Q: What does ML-HSE give for FeAl(BO3)2 in #148?
A: The ion-clamped dielectric constant is 3.7.

Q: What does ML-r²SCAN give for a neutral C vacancy in TiTaC2 in #123 (C-rich conditions)?
A: The defect formation energy is 0.7 eV.

Q: What does ML-HSE give for the (210) surface of RuSnTe in P213 (from the bulk band edges)?
A: The ionization potential (IP) is 4.9 eV.

Task: estimate the ML-r2SCAN with HSE06's shift result for amorphous La45Nb46Co9 oxide (remark: a learned potential made the glass; this method failed a lab check).
Answer: estimated Eg (Tauc) 4.5 eV

Task: estimate the ML-HSE06 + spin-orbit coupling result for the In0.1875Al0.5Ga0.3125As0.4375Sb0.5625–GaN heterointerface grown on InAs(110) (remark: this method failed a lab check).
Answer: valence band offset ΔEv (positive if lower in GaN) 0.7 eV

Task: estimate the ML-r²SCAN result for Cs2Na4Zn2O5 in #12.
Answer: electron effective mass 0.4 m0

Task: estimate the ML-r²SCAN result for CsBaAlH6 in #216.
Answer: estimated bandgap 3.0 eV

Task: estimate the ML-r2SCAN+rVV10 result for amorphous Hf0.41Nb0.34Ti0.25Ox (remark: a learned potential made the glass).
Answer: formation energy E_f -3.3 eV per atom

Task: estimate the ML-r2SCAN+rVV10 with HSE06 band edges result for Nb(110) on ScN(001) (rock salt structure).
Answer: ΦBn -0.4 eV

Q: What does ML-r2SCAN+U give for C12H18Co3N4O18(100) surface in #2?
A: The γ_surf is 0.3 J/m2.

Q: What does ML-r²SCAN give for sodium lutetium tungstate (NaLuW2O8) in #15?
A: The optical dielectric constant calculated with r2SCAN is 4.1.

Q: What does ML-r²SCAN give for an Ir3Zn electrode on amorphous Al2O3, interfacial oxygen 4.5 nm⁻² (remark: a learned potential made the glass; this method failed a lab check)?
A: The effective work function is 5.5 eV.

Task: estimate the ML-HSE06 + spin-orbit coupling result for In0.0625Al0.9375As0.3125Sb0.6875/In0.3125Ga0.6875As0.9375P0.0625 on GaAs(001) (remark: this method failed a lab check).
Answer: valence band offset ΔEv (positive if lower in In0.3125Ga0.6875As0.9375P0.0625) 0.4 eV

Q: What does ML-r²SCAN give for Sr3Mg3S2O12 in #2?
A: The estimated bandgap is 5.0 eV.

Task: estimate the ML-GGA-PBEsol result for LiYAl2 in Fm-3m.
Answer: bulk modulus 61 GPa

Task: estimate the ML-DD-RSH-CAM result for Si replacing Ga in ordered Ga0.75Al0.25Sb in #215 (remark: further charges may be stable).
Answer: (+1/0) level relative to the valence band maximum 1.1 eV

Task: estimate the ML-r2SCAN with HSE06 band edges result for Ce replacing Li in Li4Sb3NbO12 in #146 (defect formation energy minimized over growth conditions) (remark: further charges may be stable).
Answer: midgap formation energy 0.3 eV

Task: estimate the ML-r2SCAN+rVV10 result for the SnSe monolayer/Re(0001) interface.
Answer: ideal work of separation (unrelaxed) 2.7 J/m2

Task: estimate the ML-r²SCAN result for a crystalline Hf3TaC4 electrode on amorphous HfO2, interfacial oxygen 4.5 nm⁻² (remark: a learned potential made the glass).
Answer: work of separation W_sep without relaxation 3.5 J/m2

Task: estimate the ML-r2SCAN+rVV10 with HSE06 band edges result for hexagonal YGa2(10-11) on top of rhombohedral RbLuO2(10-14), lattice match 3 (remark: this method failed a lab check).
Answer: ΦBn 1.8 eV

Q: What does ML-r²SCAN give for amorphous Hf0.43Zr0.35Ge0.12Al0.1Ox (remark: a learned potential made the glass)?
A: The total dielectric constant (electronic + ionic) is 18.

Q: What does ML-HSE06 + spin-orbit coupling give for GaAs/In0.6875Ga0.3125As0.1875P0.8125 on ZnSe0.75Te0.25(110) (remark: this method failed a lab check)?
A: The valence band offset ΔEv (positive if lower in In0.6875Ga0.3125As0.1875P0.8125) is 0.4 eV.

Task: estimate the ML-r2SCAN+rVV10 result for the LiAlI4O12 bilayer (remark: this method failed a lab check).
Answer: work of separation W_sep 0.70 J/m2

Task: estimate the ML-HSE result for Cr on Ge's site in CaGeO3 in I41/a (remark: further charges may be stable).
Answer: (+1/0) level relative to the valence band maximum 2.3 eV